Surrogate-model predictions

ZrS3(001) (P2_1/m)/CuBSe2(103) (I-42d); estimated r2SCAN+rVV10; work of separation 0.3 J/m²
V6C5(0001) (P3_112)/ZrO2(100) (P4_2/nmc); estimated r2SCAN+rVV10 (remark: this method failed a lab check: work of separation); work of separation 1.5 J/m²
MoSi2(001) (I4/mmm)/KBr(110) (Fm-3m); estimated r2SCAN+rVV10 (remark: this method failed a lab check: work of separation); work of separation 0.4 J/m²
PtIn2(111) (Fm-3m)/BN(0001) (P6_3/mmc); estimated r2SCAN+rVV10 (remark: this method failed a lab check: work of separation); work of separation 0.4 J/m²
Sn(110) (I4_1/amd)/Mg(10-11) (P6_3/mmc); estimated r2SCAN+rVV10; work of separation 1.4 J/m²
P63/mmc Pr(0001) on P-3m1 SrZn2As2(0001); estimated r2SCAN+rVV10 (remark: this method failed a lab check: work of separation); work of separation 2 J/m²
P6/mmm ZrB2(0001) on P4/mbm YB4(100); estimated r2SCAN+rVV10; work of separation 3.2 J/m²
Sc(0001) on top of MgSiN2(100); estimated r2SCAN+rVV10 (remark: this method failed its lab check); work of separation 2.8 J/m²
Dy(10-10) (P6_3/mmc)/Hf3Ge2(100) (P4/mbm); estimated r2SCAN+rVV10; work of separation 2.8 J/m²
Ti3Al(10-10) (P6_3/mmc)/Co3O4(100) (Fd-3m); estimated r2SCAN+rVV10 (remark: this method failed a lab check: work of separation); work of separation 6.3 J/m²
Pm-3m LaMg(100) on P-6m2 NbN(10-12); estimated r2SCAN+rVV10; work of separation 3.2 J/m²
Ta2C(0001) (P-3m1)/InTaO4(010) (P2/c); estimated r2SCAN+rVV10 (remark: this method failed a lab check: work of separation); work of separation 2.9 J/m²
Pm-3m YMg(100) on R-3c LaCuO3(10-14); estimated r2SCAN+rVV10; work of separation 6.7 J/m²
ScPd3(110) (Pm-3m)/Cu(100) (Fm-3m); estimated r2SCAN+rVV10; work of separation 3.3 J/m²
YB4(100) (P4/mbm)/Co2FeAl(111) (Fm-3m); estimated r2SCAN+rVV10; work of separation 3.8 J/m²
Cu2SiS3(010) (Cc)/RbLaO2(10-14) (R-3m); estimated r2SCAN+rVV10; work of separation 1 J/m²
Fm-3m KCl(100) on Pnnm RuAs2(101); estimated r2SCAN+rVV10; work of separation 0.4 J/m²
Hf2Si(101) (I4/mcm)/ZrTe(10-11) (P-6m2); estimated r2SCAN+rVV10; work of separation 2.7 J/m²
Fm-3m HfC(100) on P-31m Ta2N(10-10); estimated r2SCAN+rVV10; work of separation 3 J/m²
RbO(011) (Immm)/Te(10-10) (P3_121); estimated r2SCAN+rVV10; work of separation 0.4 J/m²
PtCoO2(0001) (R-3m)/CaBr2(110) (Pnnm); estimated r2SCAN+rVV10 (remark: this method failed a lab check: work of separation); work of separation 1.3 J/m²
P4/nmm TaMoN(001) on Pa-3 MgTe2(100); estimated r2SCAN+rVV10 (remark: this method failed a lab check: work of separation); work of separation 0.9 J/m²
ZrSi(111) (Cmcm)/HfSiO4(110) (I4_1/amd); estimated r2SCAN+rVV10 (remark: this method failed a lab check: work of separation); work of separation 1 J/m²
Hf(0001) (P6_3/mmc)/GaSb(111)B (F-43m); estimated r2SCAN+rVV10 (remark: this method failed a lab check: work of separation); work of separation 3 J/m²